# Estimates from a network trained on simulations for possibly hypothetical materials (not first-principles results)

compound & symmetry & case & functional & remark & result \\
\hline
Zr₁₁Ti₁₁Mo₅As₁₅W₅N₁₅ & I4̄m2 & - & ML-r2SCAN & - & E_form -1.25 eV/atom \\
HfV₄O₁₂ & R3̄ & - & ML-r²SCANh & - & E_form -2.73 eV/atom \\
NSe2 & C2 & F on Se's site & ML-HSE06 & further charges may be stable & (1+/0) CTL above the VBM 0.53 eV \\
GaAg₂BiO₄ & P1̄ & neutral O-site vacancy (V_O), O-rich chemical potentials & ML-r2SCAN & - & formation energy 2.84 eV \\
a-Hf₇₂N₂₈ & - & - & ML-r2SCAN & a learned potential made the glass & density 13.15 g/cm³ \\
KRb₃Ca₂Sn₄Te₈ & P3m1 & - & ML-r2SCAN & - & bulk modulus K 28.0 GPa \\
amorphous Ge63La37 oxynitride with 33% N & - & - & ML-r2SCAN & a learned potential made the glass & predicted band gap (tail states included) 2.93 eV \\
HfOS & P2₁3 & Cl-for-O substitution (Cl_O) & ML-r²SCAN with HSE06 band edges & further charges may be stable & (1+/0) CTL above the VBM 3.79 eV \\
amorphous 87.6SiO₂·9.6K₂O·2.8P₂O₅ & - & - & ML-r2SCAN & a learned potential made the glass & total dielectric constant (electronic + ionic) 4.84 \\
Hf₄₁Ta₃₁Zr₂₈ metallic glass & - & - & ML-r2SCAN & a learned potential made the glass & ΔEf 0.18 eV/atom \\
monolayer GaSe on 1T-TaS2 & - & - & ML-r²SCAN+rVV10 & - & unrelaxed work of separation W_sep 0.27 J m⁻² \\
CaIrCl₃F₂ & R3̄c & Cl-site vacancy (V_Cl) & ML-DD-RSH-CAM & further charges may be stable & acceptor ionization energy (0/1-) 3.49 eV \\